ML-r²SCAN predicts that CoGa3OsPuSi (No. 62) has a Drude plasma frequency of 1.9 eV.
ML-r²SCAN, from the Fermi surface gives AlC2CaN2V2 (No. 38) an average plasma frequency of 2.6 eV.
ML-r²SCAN gives Sr3Rh4Ge4 (strontium rhodium germanide) (No. 71) a Drude plasma frequency of 3.1 eV.
ML-r²SCAN gives Sc2TaCrC3 (scandium tantalum chromium carbide) (No. 8) a Drude plasma frequency of 2.3 eV.
ML-r²SCAN gives Fe3Pt2 intermetallic (No. 189) a Drude plasma frequency of 5.2 eV.
ML-r²SCAN predicts that Ba2Au3Ga (Fmmm) has a Drude plasma frequency of 3.4 eV.
ML-r²SCAN gives Zr3Zn2Ni4As2 (zirconium zinc nickel arsenide) (No. 183) a Drude plasma frequency of 2.0 eV.
ML-r²SCAN predicts that BaTi3Nb16Os2 intermetallic (No. 212) has a Drude plasma frequency of 2.5 eV.